Estimates, from a fitted model

# ML-estimated highest phonon frequency [cm^-1]; ML-estimated average volume per atom [Å³]
LiTa(SiO₃)₃ | 1200 12.7
Sb₂Bi | 130 32
YH0.9O1.1 | 1300 12.4
Cd₀.₅Fe₀.₅CO₃ | 1400 10.6
KAuC2N1.8O0.2 | 2300 22
KGa(NH₂)₄ | 3300 10.4
Yb₂P₄WO₁₆ | 1300 13.4
BaHg₂Se₃ | 200 30